All results below come from a machine-learned surrogate that estimates what the named method would give; none is a calculation or measurement. Some random noise has been added.

What does ML-estimated r²SCAN give for the work of separation after relaxation of a layer of Cr(110) on a substrate of Ta2C(0001) with Ti at 10.9 atoms per nm² sandwiched between them (remark: not checked against measurements)? 4.38 J m-2.
The ML-estimated r²SCAN value of the segregation energy (energy change on moving the dopant from inside the semiconductor to its most stable interface site) for Te on a host lattice site at the junction of Hf4CuSi4 and Si(110) (remark: an idealized interface) is about -2.8 eV.
As for the vacancy-boron pair (V_Cd–B_Cd) in cadmium(II) telluride, the binding energy for neutral pair from neutral constituents (isolated defects minus complex) with ML-estimated HSE06 comes out at about 1.2 eV.
For a nearest-neighbor Ti_i–Pt_Ge pair in Ge, the ML-estimated HSE06 association energy (neutral defects, positive means attraction) is 1.9 eV.
Checked the ML-estimated r²SCAN work of separation after relaxation for Ba(110) on Ta2Si(112) with an amount of Ti equivalent to 0.81 ML where the two meet (remark: not checked against measurements) and got 1.24 J m-2.
Note on the vacancy-centred BeSeV cluster in diamond cubic Si (Fd-3m) (remark: all defects neutral): total binding energy with ML-estimated HSE06 is 4.31 eV.
Applied to Pd on Si's site next to interstitial S in diamond cubic Si (Fd-3m), ML-estimated HSE06 gives the binding energy (positive if they attract) (between neutral defects) as about 1.4 eV.
Here the binding energy Eb (positive if bound) for neutral defects for the complex formed by a vacant Al site and a Cd substitutional on Al (Va_{Al}–Cd_{Al}) in alpha-Al2O3 (No. 167) is given by ML-estimated HSE06 as about -0.3 eV.
With the ML-estimated r²SCAN functional, the segregation energy (best interface site versus semiconductor bulk, negative values favour pile-up) for a substitutional Bi atom at the junction of RhGa (relaxed from COD 1540930) and Si(111) (remark: an idealized interface) works out to -1.73 eV.
Modelling As substituting for Ge at the buried interface of Sb-covered Ge(001) (remark: an idealized interface) with ML-estimated r²SCAN, one finds that the interfacial segregation energy (energy at the preferred interface site, taking the semiconductor interior as zero) is -1.0 eV.
Applied to a vacancy–Sc defect pair (Vac_O–Sc_Sn) in α-stannous oxide (P4/nmm), ML-estimated HSE06 gives the binding energy for neutral defects (isolated defects minus complex) as 0.0 eV.
According to ML-estimated r²SCAN, the interface segregation energy (referenced to the dopant inside the semiconductor, negative if the best interface site attracts it) for Sc0.9Al0.1O1.5 on Si(001) with the S-on-Si substitution at the interface (remark: an idealized interface; a learned potential made the glass) equals about -1.8 eV.
Property: complex binding energy for neutral pair from neutral constituents (positive = bound); system: a substitutional Pd impurity paired with a substitutional Cl impurity in α-Ge; ML-estimated HSE06 value: 1.73 eV.
The table lists the ML-estimated HSE06 binding energy of the complex for neutral defects (energy cost of separating the pair) for a F–Ru defect pair (F(i)–Ru(i)) in α-germanium as 1.0 eV.
Checked the ML-estimated r²SCAN segregation energy (energy change on moving the dopant from inside the semiconductor to its most stable interface site) for one Pd atom in an interstitial position in the interfacial region of Ag3Sb/Si(111) (remark: an idealized interface) and got -1.6 eV.
The ML-estimated r2SCAN+rVV10 prediction for the relaxed adhesion energy (work per area to split the interface, minimized over which surface keeps the impurity) of Au(111) on YOF(0001) with C at 0.71 monolayer coverage between them (remark: this method failed a lab check: a work of adhesion's change between two substrates) is 0.3 J m-2.
Method: ML-estimated HSE06; property: binding energy of the complex for neutral defects (isolated defects minus complex); structure: the Cu-Pd pair (Cu_W–Pd_i) in 2H-tungsten disulfide; value: 1.7 eV.
